We used a machine-learned model to estimate what the named method would give for every value below; these are not calculations or measurements. Some random noise has been added.

In this work, the pair binding energy for a defect pair in zinc-blende GaP with the Nb interstitial next to N occupying one P site (remark: all defects neutral) at the estimated HSE06 level is 1.2 eV.
Result for the amorphous Zr0.7La0.3O1.85/Si(001) heterointerface hosting the C-on-Si substitution (remark: an idealized interface; a learned potential made the glass), estimated r2SCAN level, interfacial dopant segregation energy: about -1.38 eV.
Estimated r2SCAN | the As_Si substitutional defect at the interface of amorphous Al0.6Si0.4O1.7 on Si(001) (remark: an idealized interface; a learned potential made the glass) | dopant segregation energy (positive if the dopant prefers the semiconductor interior to every interface site) | -0.49 eV
Turning to the defect in Ge made by adding a single Ti interstitial to the dopant-decorated vacancy Be4V (remark: all defects neutral), the estimated HSE06 stepwise interstitial binding energy amounts to 2.4 eV.
The estimated HSE06 functional places the pair dissociation energy (energy needed to split the neutral pair into isolated neutral defects) for monolayer MoSe2 in which an empty Se lattice site has captured an extra Ag atom on the monolayer at about 2.7 eV.
Density functional theory with estimated HSE06 puts the binding energy (drop in energy from two distant neutral defects to one neutral pair) for the B-on-Ge substitution in the first coordination shell of the Zr interstitial in germanium at 1.4 eV.
